ML-r2SCAN+rVV10 with HSE06 band edges predicts that a K(110) coating on ZrO2(100) (polar orthorhombic hafnia structure) has an electron Schottky barrier of 0.63 eV.
ML-r2SCAN+rVV10 predicts that 1L MoSSe (Se side down) supported on Ru(11-20) has a work of separation without relaxation of 1.75 J/m^2.
ML-DFT (r2SCAN) predicts that a (0001)-oriented ordered Sn0.6Ge0.4 surface [P-3] has a work function Φ of 4.39 eV.
ML-r2SCAN+rVV10 gives amorphous tin magnesium oxide (Mg/(Sn+Mg) = 0.37) (remark: a learned potential made the glass) a density of 5.66 g/cm3.
ML-DFT (r2SCAN) predicts that CdNa2SnTe4 [I-4] has an electronic dielectric permittivity εel (r2SCAN meta-GGA) of 6.00.
an ML model of a dielectric-dependent hybrid + SOC gives the LaGaxSc1−xO3 (x = 0.25)/BaTiO3 interface, coherently strained to (001)-oriented PbSnO3 (remark: this method failed a lab check) a valence band lineup (first layer measured from the second layer) of -0.36 eV.
ML-DFT (r2SCAN) predicts that a (11-23)-oriented Co2PtSb2Ti surface [R3m] has a surface energy per unit area of 1.60 J/m^2.
ML-DFT (r2SCAN) predicts that IrO32Sr16TaTi6 [P2/m] has a mean linear CTE at 300 K of 10.0 ×10⁻⁶ K⁻¹.
ML-DFT (r2SCAN) predicts that a (061)-oriented GeLa6N4 surface [Cmcm] has a work function Φ of 2.41 eV.
ML-DFT (r2SCAN) gives amorphous Nb72C28 oxide (remark: a learned potential made the glass) a static relative permittivity εr of 18.3.
ML-DFT (r2SCAN) gives Li2Nd3Tl [Cmce] a bulk modulus B of 34.6 GPa.
ML-DFT (r2SCAN) gives Ge and Ag on each other's sites in Ag21Ge8 [I4_1/a] (charge: 0) an energy cost of swapping two nearby atoms of 0.42 eV.
ML-hybrid DFT (HSE06) gives OsBrF3 [P-1] a predicted bandgap of 2.06 eV.
ML-DFT (r2SCAN) predicts that a dilute P solute in bcc Ta has a heat of solution ΔH_sol from the pure element of -0.73 eV.
ML-r2SCAN+U gives Co2LiSe4Tl [P-1] an εs of 20.9.
ML-r2SCAN+rVV10 gives amorphous zirconium titanium niobium oxide (Ti/(Zr+Ti+Nb) = 0.12, Nb/(Zr+Ti+Nb) = 0.08) (remark: a learned potential made the glass) a formation energy E_f of -3.56 eV per atom.